These calculated values have been blurred a little, so none is exact

crystal	symmetry	case	method	remark	result
wurtzite AlN	-	Si_Al-V_N pair	approximate HSE06	-	binding energy associated with Si_Al(+1) + v_N(-1) → Si_Al–v_N(0) 1.02 eV
rhombohedral LaAlO3	R-3c	N on the O site paired with Si at an Al site	approximate HSE06	-	binding energy (Fermi level at mid-gap) 0.34 eV
β-Ga2O3	-	F on O's site next to Fe on Ga's site	approximate HSE06	-	transition level below conduction band (+2/+1) 3.43 eV
C-type Sc2O3	-	substitutional zirconium on the scandium sublattice paired with a zirconium atom occupying a scandium site	approximate HSE06	-	+2/0 charge-state transition energy above the VBM 4.55 eV
rock-salt TiN	-	interstitial F	approximate r2SCAN	-	diffusion barrier (in all three dimensions) 0.74 eV
monoclinic HfO2	-	substitutional C on the O site next to the C_O substitutional defect	approximate HSE06	a level of C_O–C_O may be missing	binding energy of the complex formed via C_O(+1) + C_O(+1) → C_O–C_O(+2) 6.01 eV
Ge-I	-	nearest-neighbor pair of a V_Ge vacancy and N in place of one Ge atom	approximate HSE06	-	binding energy (attraction positive) for N_Ge(0) + v_Ge(-1) → N_Ge–v_Ge(-1) 2.32 eV
wurtzite GaN	-	boron substituting for gallium next to an extra, interstitial nitrogen atom	approximate HSE06	-	E_C − ε(+1/0) 1.58 eV
quartz-type GeO2	-	nitrogen substituting for oxygen next to nitrogen in place of one oxygen atom	approximate HSE06	-	ε(+1/0) referenced to the valence band edge 3.29 eV
BAs	-	interstitial Zr atoms [0], zinc-blende	approximate r2SCAN	-	activation energy for migration (in all three dimensions) 2.47 eV
3C-SiC	-	H atom at an interstitial site beside substitutional B on the C sublattice	approximate HSE06	-	complex binding energy, B_C(-1) + H_i(+1) → B_C–H_i(0) 1.55 eV
orthorhombic Si2N2O	-	interstitial Pd in charge state 0	approximate HSE06	-	activation energy for migration (along [0 0 1]) 0.24 eV